## monoclinic Ca2AlWO6 in P21/c
ML-r2SCAN+U results
electron effective mass: 2.20 mₑ

## triclinic TlNiF6 in P-1
ML-r2SCAN+U results
electron effective mass: 4.1 mₑ